ML estimates for known or invented materials.

LiGe2P3 [Cmc2_1] by ML-r²SCAN => static relative permittivity 11.5
magnesium selenate (121) [I-4] by an ML model of the study of adsorption in HSE06+D4 (starting from r2SCAN+rVV10's structures) => adsorption energy E_ads of CO calculated using HSE06 with the D4 dispersion correction -0.60 eV
AlVZn2 [Fm-3m], neutral v_Zn center, at the Zn-rich extreme by ML-r²SCAN => formation energy 0.75 eV
CuRh3Ba8 [R-3m] by ML-r2SCAN+rVV10 => bulk modulus K 13.6 GPa
SrMnLi2O4 [Pmn2_1], T = 300 K by ML-r2SCAN+U => lattice contribution to thermal conductivity in the isotopically pure limit 3.7 W/(m·K)
Zn4CaS5 (120) [I-4] by ML-r²SCAN => IP 6.00 eV
Fm-3m K2Te(111) on Pnma CaSnO3(001) by ML-r2SCAN+rVV10 with HSE06 band edges => band offset VBM(K2Te) − VBM(CaSnO3) 2.14 eV
nickel [P6_3/mmc], Ir at infinite dilution by ML-r²SCAN => enthalpy of solution from the pure element 0.10 eV
MgBaO2 [P4/nmm] by ML-r2SCAN, quasi-harmonic to first order => direction-averaged linear expansion coefficient αL(300 K) computed with the r2SCAN functional 12.6 ppm/K
crystalline MoAlC2/a-HfSiO4 gate stack, with 7 O/nm² at the interface by ML-r²SCAN (remark: a learned potential made the glass; this method failed a lab check) => effective work function 4.52 eV
KPuO5SeCl (001) [P2_1/c], from the bulk band edges by ML-HSE06 => IP 8.13 eV
monolayer SnSe2 on Ir(110) by ML-r2SCAN+rVV10 => work per unit area to rigidly separate the interface 4.90 J/m²
Nb3Ru4Th [R3m] by ML-r²SCAN => ρ(300 K) 102 uOhm cm
SrAs2Cu2O4Te2 [I4/mmm] by ML-r2SCAN+rVV10 => predicted band gap 0.00 eV
crystalline TiZrC2 on amorphous HfO2 by ML-r²SCAN (remark: a learned potential made the glass; this method failed a lab check) => effective work function 4.69 eV
TiK2C2N4O5 [P-3m1], migration of the C interstitial, ion charge: 2, path: the easiest by ML-r2SCAN on a learned potential's paths => barrier height for migration 0.71 eV
Pd4Cu5Sb [P-1], (201) surface by ML-r²SCAN => electron work function 4.78 eV
crystalline Ti3ScN4/a-Al2O3 gate stack by ML-r²SCAN (remark: a learned potential made the glass; this method failed a lab check) => effective work function 3.36 eV
amorphous MgO-WO3-Al2O3 (26.2 mol% WO3 and 4.7 mol% Al2O3, balance MgO) by ML-r2SCAN+rVV10 (remark: a learned potential made the glass) => E 96 GPa
CsAlInI5 [P1] by ML-r²SCAN (remark: without LO-TO splitting) => highest-frequency Γ mode without LO–TO splitting 326 1/cm
amorphous SiO2/HfO2 gate stack with 75% Na–25% Sn oxide dipole layer by ML-r²SCAN (remark: a learned potential made the glass; this method failed a lab check; the HfO2 is largely crystalline) => ΔVt -1.262 V
Mo7Ge [Fmmm] by ML-r²SCAN => enthalpy of formation 0.02 eV atom⁻¹
amorphous S73As27 by an ML model of a learned potential => density 2.63 g/cm^3
H21C26N11O13 [P2_1/c] by ML-r²SCAN (remark: without LO-TO splitting) => highest-frequency Γ mode without LO–TO splitting 3412 1/cm